ML estimates for known or invented materials.

At the ML-r2SCAN+rVV10 level, the TiN(001)–Li2O(110) interface (remark: this method failed a lab check) shows a reversible work per unit area to separate the interface into two free surfaces of 1.05 J/m2.

At the ML-r2SCAN+rVV10 level, the K(110)–BaO(001) interface (remark: this method failed a lab check) shows a reversible work per unit area to separate the interface into two free surfaces of 0.19 J/m2.

According to ML-r2SCAN+rVV10, the CoAl(110)–Sc2Si2O7(110) interface (remark: this method failed a lab check) has a reversible work per unit area to separate the interface into two free surfaces of 0.91 J/m2.

According to ML-r2SCAN+rVV10, the Ag(001)–YB6(111) interface (remark: this method failed a lab check) has a reversible work per unit area to separate the interface into two free surfaces of 1.45 J/m2.

According to ML-r2SCAN+rVV10, the Ni(111)–RuO2(110) interface (remark: this method failed a lab check) has a reversible work per unit area to separate the interface into two free surfaces of 2.49 J/m2.

At the ML-r2SCAN+rVV10 level, Zr(0001) on VSi2(11−21) (C40 structure) (remark: this method failed a lab check) shows a reversible work per unit area to separate the interface into two free surfaces of 3.95 J/m2.

According to ML-r2SCAN+rVV10, the Ga(010)–ZnF2(100) interface (remark: this method failed a lab check) has a reversible work per unit area to separate the interface into two free surfaces of 0.70 J/m2.

According to ML-r2SCAN+rVV10, Au(001) on CaF2(111) (fluorite structure) (remark: this method failed a lab check) has a reversible work per unit area to separate the interface into two free surfaces of 0.42 J/m2.